# Learned estimates of DFT results for known or invented materials (not first-principles results)

[ML-HSE06 on a learned potential's paths] Hg₇ZnTe₈ (F4̄3m), interstitial tellurium diffusion, path: the easiest: activation barrier for hopping = 0.22 eV
[ML-DFT-r2SCAN] Ge₂ON₂ (C2/m), N/Ge site exchange, charge: 0: site-exchange energy for two neighboring atoms = 8.01 eV
[ML-r2SCAN+rVV10] Pnma SrIn2O4(100) on Immm RbO(011) (remark: this method failed a lab check): ideal work of separation (W_sep) = 1.10 J m-2
[ML-DFT-HSE06] Mg8BeCo14O30 (Pnma), interstitial Co (remark: further charges may be stable): charge-state transition level (-1/0) referenced to the VBM = 3.31 eV
[ML-HSE06+D3] BaSnSb₂ (I4̄2d): formation energy per atom = -0.57 eV per atom
[ML-DFT-r2SCAN] (0001)-oriented Rh₂Ag₆As surface (P3̄m1): work function φ = 4.44 eV
[ML-DFT-r2SCAN] PrAgS₂ (P2₁/c): low-frequency dielectric constant = 18.3
[ML-r2SCAN+rVV10] NaB(OH)₄ bilayer (remark: this method failed a lab check): work of adhesion (Wad) = 0.563 J m-2
[ML-r2SCAN with HSE06 band edges] Sc8V7WO32 (P1), interstitial O (remark: further charges may be stable): charge-state transition level (0/+1) referenced to the VBM = 0.66 eV
[ML-DFT-r2SCAN] melt-quenched amorphous TiSeS (atomic ratio Ti:Se:S = 14:35:51) (remark: a learned potential made the glass): ε(0) = 9.4
[an ML model of the study of adsorption in HSE06 (starting from r2SCAN's structures)] RhIn5 (I4/mcm), (332) surface: HSE06 adsorption energy of H = -0.19 eV
[ML-r2SCAN+rVV10] Cu3SbS3 (P21/c), neutral S vacancy, S-rich: defect formation energy = 1.96 eV